Neural-network predictions for real and hypothetical materials:

We ran ML-r2SCAN on Ca₁₈OsO₁₉ (R-3) and found that its static dielectric constant is 14. We ran ML-r2SCAN on TcGeF6 (Cc) and found that its static dielectric constant is 8. When Ca₂MoO₅ (I4cm) is calculated with ML-r2SCAN, the static dielectric constant is 10. We ran ML-r²SCAN and r²SCAN+rVV10 on Sr₂Mg₃Zn₅S₁₀ (P-3) and found that its static dielectric constant is 12. We ran ML-r²SCAN and HSE06 on Mg₂SiO₄ (Cmmm) and found that its static dielectric constant is 9. We ran ML-r2SCAN on HfV₂ZnBi₄O₁₄ (C2/m) and found that its static dielectric constant is 35. We ran ML-r2SCAN on K₄Sn₂Si₃O₁₂ (R-3c) and found that its static dielectric constant is 8. When Ag3AsS4 (Pmn21) is calculated with ML-r²SCANh, the static dielectric constant is 10. When SrCu(SeO4)2 (P-1) is calculated with ML-r²SCAN, with HSE06's ε∞, the static dielectric constant is 9. When Sr₁₃TlVZn₃O₂₀ (I-42d) is calculated with ML-r2SCAN, the static dielectric constant is 20. When perovskite NdScO₃ is calculated with ML-PBEsol, the static dielectric constant is 25. We ran ML-r²SCAN and HSE06 on Cu₂Y₂O₅ (Pna2₁) and found that its static dielectric constant is 12. We ran ML-r²SCAN and r²SCAN+rVV10 on Rb₂Tb₂Sb₂Te₇ (Cmm2) and found that its static dielectric constant is 30. When Ag₂SiS₃ (Cmc2₁) is calculated with ML-r2SCAN, the static dielectric constant is 9. When C₈H₈OS₂ (P-1) is calculated with ML-r²SCANh, the static dielectric constant is 4.1. When NaMgCdFe7O13 (Cc) is calculated with ML-PBEsol+U, the static dielectric constant is 16. When CsCdAuS2 (Cmme) is calculated with ML-r²SCAN and r²SCAN+rVV10, the static dielectric constant is 9. When C₂H₆O₂ (P2₁2₁2₁) is calculated with ML-r²SCAN and r²SCAN+rVV10, the static dielectric constant is 3.8. When KEuP₃O₉ (P-6c2) is calculated with ML-r2SCAN, the static dielectric constant is 6.2. When IrSeF (P63/m) is calculated with ML-r²SCAN and r²SCAN+rVV10, the static dielectric constant is 11. We ran ML-r²SCAN and r²SCAN+rVV10 on Rb₄Mg₂S₅ (P1) and found that its static dielectric constant is 7. When Ti₃Co₂Cu₂Sb₄ (P-4m2) is calculated with ML-r²SCANh, the static dielectric constant is 26. When Hf7TiO16 (P-4m2) is calculated with ML-r2SCAN, the static dielectric constant is 41. We ran ML-r²SCAN and r²SCAN+rVV10 on C₆H₁₂Br₂GeSe₂ (Cmc2₁) and found that its static dielectric constant is 6.1. We ran ML-r²SCAN+U and HSE06 on Li3Mg2UO6 (C2/m) and found that its static dielectric constant is 16. When CaAl₂O(BO₃)₂ (R32) is calculated with ML-r²SCAN+U and HSE06, the static dielectric constant is 5.3. When SmYF₆ (P-3m1) is calculated with ML-r2SCAN, the static dielectric constant is 11. We ran ML-r²SCAN and r²SCAN+rVV10 on Al2InTe5S (P1) and found that its static dielectric constant is 13. When ZnFe₂O₄ (Fd-3m) is calculated with ML-r²SCAN+U, the static dielectric constant is 17. We ran ML-r2SCAN on Ba₃AcSb₃ (Cc) and found that its static dielectric constant is 23. We ran ML-r²SCAN, with HSE06's ε∞ on SrYCuSe₃ (Cmcm) and found that its static dielectric constant is 14. When Zn₂Si₂As₃P (C2) is calculated with ML-r²SCANh, the static dielectric constant is 11.